A fitted model's guesses for possibly hypothetical materials (not calculations):

## BeCo on AlGaN2(0001)
ML-r2SCAN with HSE06 band edges results
remark: this method failed a lab check
Schottky barrier height for electrons: 1.66 eV

## ScIn3 on F-terminated diamond(110)
ML-r2SCAN with HSE06 band edges results
remark: this method failed a lab check
Schottky barrier height for electrons: 0.63 eV

## Hf4CuSi4 on an InAlP2(001) substrate
ML-r2SCAN with HSE06 band edges results
remark: this method failed a lab check
Schottky barrier height for electrons: 1.02 eV

## Mg5Ga2 on a F-terminated diamond(100) substrate
ML-r2SCAN with HSE06 band edges results
remark: this method failed a lab check
Schottky barrier height for electrons: 0.66 eV

## PdBi2 on an AlGaN2(0001) substrate
ML-r2SCAN with HSE06 band edges results
remark: this method failed a lab check
Schottky barrier height for electrons: 1.47 eV

## ErGa3 on Si(001), with segregated Se
ML-r2SCAN with HSE06 band edges results
remark: this method failed a lab check; 4f levels left out
Schottky barrier height for electrons: 0.21 eV

## YIr2 on a ZnSe(001) substrate
ML-r2SCAN with HSE06 band edges results
remark: this method failed a lab check
Schottky barrier height for electrons: 0.71 eV

## LaCu2 on Ge(001)
ML-r2SCAN with HSE06 band edges results
remark: this method failed a lab check
Schottky barrier height for electrons: 0.29 eV